Machine-learning estimates, not calculations

diamond, extra, interstitial H atom beside a Cl_i interstitial; ML-estimated HSE06; binding energy with the Fermi level at mid-gap: 2.73 eV
zinc-blende GaAs, Ag on Ga's site next to Sn on Ga's site; ML-estimated HSE06; pair binding energy at total charge -1: 0.55 eV
hexagonal GaN, Fe in place of one Ga atom next to Mo at a Ga site; ML-HSE06; charge-conserving binding energy for Fe_Ga(0) + Mo_Ga(+1) → Fe_Ga–Mo_Ga(+1): 0.18 eV
zinc-blende ZnSe, Re on the Zn site next to a Cu_i interstitial; surrogate HSE06; binding energy of the pair in charge state +1: 0.36 eV